These calculated values have been blurred a little, so none is exact

Calculations on a pair made of carbon substituting for oxygen and tin substituting for hafnium in monoclinic hafnia (P21/c) with approximate HSE06 yield a binding energy of the complex (energy cost of separating the pair) for C_O^+2 + Sn_Hf^0 ⇌ (C_O–Sn_Hf)^+2 of 1.48 eV.